These calculated values have been blurred a little, so none is exact.

Note on Mg on Si's site next to interstitial H in 4H-SiC (P63mc): binding energy for neutral pair from neutral constituents (positive means attraction) with approximate HSE06 is 3.36 eV.
For a scandium dopant on a gallium site paired with a beryllium dopant on a gallium site (ScGa–BeGa) in hexagonal gallium(III) nitride, the binding energy for neutral pair from neutral constituents (positive means attraction) at the approximate HSE06 level of theory is about 0.16 eV.
The value we adopt for the approximate HSE06 binding energy for neutral pair from neutral constituents (positive means attraction) of a hydrogen interstitial paired with aluminum at a substitutional site (H_i–Al_Ge) in diamond-cubic germanium is about 1.35 eV.
Note on Al on Si's site next to interstitial O in 4H-SiC (P63mc): binding energy for neutral pair from neutral constituents (positive means attraction) with approximate HSE06 is about 1.29 eV.
Modelling a nitrogen dopant on a sulfur site paired with a carbon dopant on a sulfur site (NS–CS) in 2H-tungsten disulphide with approximate HSE06, one finds that the binding energy for neutral pair from neutral constituents (positive means attraction) is 0.32 eV.
The binding energy for neutral pair from neutral constituents (positive means attraction) obtained with approximate HSE06 for a hydrogen interstitial paired with a chlorine dopant on a selenium site (H_i–Cl_Se) in zinc-blende ZnSe is about 2.10 eV.
Approximate HSE06 binding energy for neutral pair from neutral constituents (positive means attraction) for Si on Ga's site next to Te on As's site in CuAu-I ordered InGaAs2 (P-4m2, an ordered alloy): -0.29 eV.
Checked the approximate HSE06 binding energy for neutral pair from neutral constituents (positive means attraction) for a nitrogen dopant on an oxygen site paired with a fluorine dopant on an oxygen site (NO–FO) in rhombohedral perovskite lanthanum aluminum oxide and got 3.43 eV.
For a lithium dopant on a gallium site paired with a boron dopant on a gallium site (LiGa–BGa) in α-gallium(III) nitride, the binding energy for neutral pair from neutral constituents (positive means attraction) expected from approximate HSE06 is -0.2 eV.
Q: What is the approximate HSE06 binding energy for neutral pair from neutral constituents (positive means attraction) for an yttrium dopant on a hafnium site paired with a boron dopant on a silicon site (YHf–BSi) in zircon-type hafnium orthosilicate? A: about 2.13 eV.
Evaluating the binding energy for neutral pair from neutral constituents (positive means attraction) for a fluorine dopant on an oxygen site paired with a boron dopant on a beryllium site (FO–BBe) in wurtzite beryllia (remark: B_Be–F_O can rearrange into a lower defect) with approximate HSE06 gives about 3.53 eV.
With approximate HSE06, the binding energy for neutral pair from neutral constituents (positive means attraction) for a fluorine interstitial paired with a nitrogen dopant on an oxygen site (F_i–N_O) in m-hafnium dioxide (remark: N_O–F_i(0) can rearrange into a lower defect; N_O–F_i can rearrange into a lower defect; the host may rearrange around F_i(0); F_i can rearrange into a lower defect) is about 2.07 eV.
According to approximate HSE06, the binding energy for neutral pair from neutral constituents (positive means attraction) for Be on Ga's site next to Te on Sb's site in zinc-blende GaSb (F-43m) equals 1.55 eV.
